TiSi(110) with a Sn(100) overlayer was studied in ML-r2SCAN+rVV10 (remark: this method failed a lab check), where its interfacial work of separation equals 1.50 J/m2. CoSi2(111) with a Pt(111) overlayer was studied in ML-r2SCAN+rVV10 (remark: this method failed a lab check), where its interfacial work of separation equals 4.25 J/m2. ZnGa2O4(001) with a Cr(110) overlayer was studied in ML-r2SCAN+rVV10 (remark: this method failed a lab check), where its interfacial work of separation equals 1.84 J/m2. Within ML-r2SCAN+rVV10, AlF3(11−20) with a Ba(110) overlayer (remark: this method failed a lab check) is found to have an interfacial work of separation of 0.98 J/m2. tetragonal zirconia-type ZrO2(101) with a Li(110) overlayer was studied in ML-r2SCAN+rVV10 (remark: this method failed a lab check), where its interfacial work of separation equals 1.19 J/m2. TiB(210) with a W(110) overlayer was studied in ML-r2SCAN+rVV10 (remark: this method failed a lab check), where its interfacial work of separation equals 5.08 J/m2. Rh(001) on TiSi-ended Ti5Si3(0001) (Mn5Si3 structure) was studied in ML-r2SCAN+rVV10 (remark: this method failed a lab check), where its interfacial work of separation equals 5.47 J/m2. Ti-terminated TiB2(0001) with a Ba(110) overlayer was studied in ML-r2SCAN+rVV10 (remark: this method failed a lab check), where its interfacial work of separation equals 1.90 J/m2. layered boron nitride-type BN(0001) with a Bi(0001) overlayer was studied in ML-r2SCAN+rVV10 (remark: this method failed a lab check), where its interfacial work of separation equals 0.28 J/m2. Within ML-r2SCAN+rVV10, ZnF2(110) with a CoAl(110) overlayer (remark: this method failed a lab check) is found to have an interfacial work of separation of 0.80 J/m2. IrSi(011) with a Zn(0001) overlayer was studied in ML-r2SCAN+rVV10 (remark: this method failed a lab check), where its interfacial work of separation equals 1.90 J/m2. Within ML-r2SCAN+rVV10, TaB(101) with a TiN(001) overlayer (remark: this method failed a lab check) is found to have an interfacial work of separation of 2.51 J/m2. Within ML-r2SCAN+rVV10, Ti-terminated CaTiO3(010) with a Pt(001) overlayer (remark: this method failed a lab check) is found to have an interfacial work of separation of 1.46 J/m2. In(101) on Ga2O3(01−12) (corundum structure) was studied in ML-r2SCAN+rVV10 (remark: this method failed a lab check), where its interfacial work of separation equals 0.94 J/m2. Within ML-r2SCAN+rVV10, TaSi2(0001) with a La(111) overlayer (remark: this method failed a lab check) is found to have an interfacial work of separation of 2.96 J/m2. OsB2(210) with a Ta(110) overlayer was studied in ML-r2SCAN+rVV10 (remark: this method failed a lab check), where its interfacial work of separation equals 4.78 J/m2. Within ML-r2SCAN+rVV10, BaSO4(001) with a Cr(110) overlayer (remark: this method failed a lab check) is found to have an interfacial work of separation of 0.65 J/m2. Al2SiO5(101) with a NiAl(110) overlayer was studied in ML-r2SCAN+rVV10 (remark: this method failed a lab check), where its interfacial work of separation equals 0.75 J/m2. Within ML-r2SCAN+rVV10, rutile-type TiO2(110) with a CoAl(110) overlayer (remark: this method failed a lab check) is found to have an interfacial work of separation of 1.44 J/m2. Al2SiO5(101) with a Ni(111) overlayer was studied in ML-r2SCAN+rVV10 (remark: this method failed a lab check), where its interfacial work of separation equals 0.96 J/m2. Pt3Sn(111) on Sn-ended Zr2SnC(0001) (211 MAX structure) was studied in ML-r2SCAN+rVV10 (remark: this method failed a lab check), where its interfacial work of separation equals 2.84 J/m2. Within ML-r2SCAN+rVV10, anatase-type TiO2(101) with a K(110) overlayer (remark: this method failed a lab check) is found to have an interfacial work of separation of 1.01 J/m2. Within ML-r2SCAN+rVV10, MoB(112) with a Ni(111) overlayer (remark: this method failed a lab check) is found to have an interfacial work of separation of 4.51 J/m2. CoSi(001) with a Rh(001) overlayer was studied in ML-r2SCAN+rVV10 (remark: this method failed a lab check), where its interfacial work of separation equals 4.76 J/m2. Within ML-r2SCAN+rVV10, Ti-terminated Ti3SiC2(0001) with a Ti(0001) overlayer (remark: this method failed a lab check) is found to have an interfacial work of separation of 4.51 J/m2. Within ML-r2SCAN+rVV10, Nb2O5(111) with a Zn(0001) overlayer (remark: this method failed a lab check) is found to have an interfacial work of separation of 0.51 J/m2. Within ML-r2SCAN+rVV10, SrHfO3(001) with a Pb(111) overlayer (remark: this method failed a lab check) is found to have an interfacial work of separation of 0.59 J/m2. BaO-terminated BaSnO3(001) with a Cu(111) overlayer was studied in ML-r2SCAN+rVV10 (remark: this method failed a lab check), where its interfacial work of separation equals 0.71 J/m2. anatase-type TiO2(101) with a Hf(0001) overlayer was studied in ML-r2SCAN+rVV10 (remark: this method failed a lab check), where its interfacial work of separation equals 2.61 J/m2. B-terminated TaB2(0001) with a TiN(001) overlayer was studied in ML-r2SCAN+rVV10 (remark: this method failed a lab check), where its interfacial work of separation equals 2.05 J/m2. Ir(111) on Nb2O5(100) (B-type pentoxide structure) was studied in ML-r2SCAN+rVV10 (remark: this method failed a lab check), where its interfacial work of separation equals 1.16 J/m2. Within ML-r2SCAN+rVV10, AlF3(11−20) with an Y(0001) overlayer (remark: this method failed a lab check) is found to have an interfacial work of separation of 1.41 J/m2.